# Learned estimates of DFT results for materials that may not exist (not simulated directly)

ML-r²SCAN with HSE06's shift run on amorphous Bi43Cu29Nb28 oxide (remark: a learned potential made the glass; this method failed a lab check) finished: predicted Tauc gap energy E_T = 3.49 eV
ML-r²SCAN with HSE06's shift run on a-Si₀.₅₁Zr₀.₂₇Al₀.₂₂O₁.₈₉ (remark: a learned potential made the glass; this method failed a lab check) finished: predicted Tauc gap energy E_T = 5.73 eV
ML-r²SCAN with HSE06's shift run on a-Al₀.₆₉Zr₀.₂₄Ti₀.₀₇O₁.₆₆ (remark: a learned potential made the glass; this method failed a lab check) finished: predicted Tauc gap energy E_T = 4.50 eV
ML-r²SCAN with HSE06's shift run on a-Zr₀.₅₇La₀.₄₃O₁.₇₈ (remark: a learned potential made the glass; this method failed a lab check) finished: predicted Tauc gap energy E_T = 5.20 eV
ML-r²SCAN with HSE06's shift run on amorphous hafnium zirconium aluminum oxynitride (Hf₀.₄₇Zr₀.₃Al₀.₂₃O₀.₉₄₂N₀.₆₂₈) (remark: a learned potential made the glass; this method failed a lab check) finished: predicted Tauc gap energy E_T = 3.44 eV
ML-r²SCAN with HSE06's shift run on a-Zr₀.₄₃Ba₀.₃₄Si₀.₂₃O₁.₆₆ (remark: a learned potential made the glass; this method failed a lab check) finished: predicted Tauc gap energy E_T = 5.42 eV
ML-r²SCAN with HSE06's shift run on a-Si₀.₆₁Zr₀.₂₈Bi₀.₁₁O₁.₉₄ (remark: a learned potential made the glass; this method failed a lab check) finished: predicted Tauc gap energy E_T = 5.21 eV
ML-r²SCAN with HSE06's shift run on a-Se₀.₈₉Mg₀.₁₁ (remark: a learned potential made the glass; this method failed a lab check) finished: predicted Tauc gap energy E_T = 1.50 eV
ML-r²SCAN with HSE06's shift run on a-S₀.₄₆Ag₀.₂₃Al₀.₂₂Ga₀.₀₉ (remark: a learned potential made the glass; this method failed a lab check) finished: predicted Tauc gap energy E_T = 2.26 eV
ML-r²SCAN with HSE06's shift run on a-Sn₀.₈₄Mg₀.₁₆O₁.₈₄ (remark: a learned potential made the glass; this method failed a lab check) finished: predicted Tauc gap energy E_T = 2.38 eV
ML-r²SCAN with HSE06's shift run on amorphous Sb41In16Te43 (remark: a learned potential made the glass; this method failed a lab check) finished: predicted Tauc gap energy E_T = 0.37 eV
ML-r²SCAN with HSE06's shift run on a-S₀.₅₇As₀.₃₄Sb₀.₀₉ (remark: a learned potential made the glass; this method failed a lab check) finished: predicted Tauc gap energy E_T = 1.93 eV